Provenance: each value below was estimated by a machine-learned model emulating the named method, and none was calculated or measured. Some random noise has been added.

The ML-estimated r2SCAN+rVV10 functional places the relaxed work of separation (impurity left on the energetically preferred surface) for W(110) bonded to NbC(110) with 12.9 fluorine atoms per square nanometre in between (remark: this method has passed no lab check, and failed one on pairs that react) at about 1.64 J/m2.
Method: ML-estimated HSE06 hybrid DFT; property: binding energy E_b (isolated defects minus complex) for neutral defects; structure: the H_i-O_S complex in cubic zinc monosulfide; value: 2.1 eV.
With exchange and correlation described by ML-estimated HSE06 hybrid DFT, the binding energy (neutral defects, positive if bound) for the N_i–H_Ge pair in zinc-blende Si0.5Ge0.5 (an ordered alloy) is about 3.3 eV.
Note on Mo(110) in contact with LaAlO₃(10-10) across an interface containing 10.7 atoms/nm² of boron (remark: this method failed a lab check: a work of adhesion's change between two substrates): relaxed work of separation (cost per unit area of detaching the film, with the impurity on the more favourable face) with ML-estimated r2SCAN+rVV10 is about 1.99 J/m2.
ML-estimated HSE06 hybrid DFT predicts the attachment energy (one extra neutral interstitial joining a neutral cluster, positive if bound) for interstitial chromium added to a vacancy whose nearest neighbours include two Mg in diamond-cubic Ge (Fd-3m) to be 1.7 eV.
Q: What is the ML-estimated r2SCAN meta-GGA interfacial segregation energy for nickel at an interstitial site at the interface between Pt and Ge(111) (remark: an idealized interface)? A: -1.2 eV.
Q: What is the ML-estimated HSE06 hybrid DFT complex binding energy (positive if bound) for neutral defects for a S-for-N substitution adjacent to the N self-interstitial in hexagonal BN? A: 3.67 eV.
Applied to Al_N–Sc_i in sinoite (Si2N2O), ML-estimated HSE06 hybrid DFT gives the binding energy (positive if they attract) (between neutral defects) as 3.57 eV.
For the Bi_O-Bi_O associate in cuprite Cu2O, the binding energy (positive if they attract) (between neutral defects) expected from ML-estimated HSE06 hybrid DFT is -0.7 eV.
The sequential binding energy (energy with which the preformed neutral cluster holds one further neutral interstitial) that ML-estimated HSE06 hybrid DFT assigns to the B4V cluster in diamond-cubic Ge (Fd-3m) after capturing an interstitial sodium atom is about 3.20 eV.
